ML estimates for possibly hypothetical materials

With ML-DFT-r2SCAN, we obtain for Mo3Al2Ge4 [#5] a plasma frequency of 2.45 eV.